Surrogate-model predictions

Pm-3m PrB6(111) on Fm-3m Pd(100) was studied in surrogate r²SCAN+rVV10, where its work of interfacial separation equals 3.09 J/m^2.
Co₂FeSi(111) on ε-GaSe(0001) was studied in surrogate r²SCAN+rVV10 (remark: this method failed a lab check: work of separation), where its work of interfacial separation equals 1.11 J/m^2.
Within surrogate r²SCAN+rVV10, Y₃GaO₆(110) on rhombohedral GeTe(11-20) is found to have a work of interfacial separation of 0.65 J/m^2.
Within surrogate r²SCAN+rVV10, Cu(111) in contact with KCl(001) (remark: this method failed a lab check: a work of adhesion's change between two substrates) is found to have a work of separation (WoS) of 0.37 J/m^2.
Within surrogate r²SCAN+rVV10, BaNbO₃(111) on MoN(11-20) is found to have a work of interfacial separation of 4.11 J/m^2.
Within surrogate r²SCAN+rVV10, Cu(111) on MgB₄(101) (remark: this method failed a lab check: work of separation) is found to have a work of interfacial separation of 2.41 J/m^2.
Within surrogate r²SCAN+rVV10, P6/mmm YbSi2(11-20) on F-43m InP(111)B (remark: this method failed a lab check: work of separation) is found to have a work of interfacial separation of 1.42 J/m^2.
Within surrogate r²SCAN+rVV10, Rh(111) in contact with Pd₂Si(10−11) (remark: this method has passed no lab check, and failed one on pairs that react) is found to have a work of separation (WoS) of 3.56 J/m^2.
Within surrogate r²SCAN+rVV10, I4/mmm NbGa3(112) on R-3m NaRhO2(0001) (remark: this method failed a lab check: work of separation) is found to have a work of interfacial separation of 0.8 J/m^2.
Gd₂Sn₂O₇(110) on tetragonal HfO₂(100) was studied in surrogate r²SCAN+rVV10, where its work of interfacial separation equals 1.78 J/m^2.
Within surrogate r²SCAN+rVV10, MoP(10-11) on RhSi(100) is found to have a work of interfacial separation of 3.05 J/m^2.
Cr(110) on KH(110) was studied in surrogate r²SCAN+rVV10 (remark: this method failed a lab check: work of separation), where its work of interfacial separation equals 1.25 J/m^2.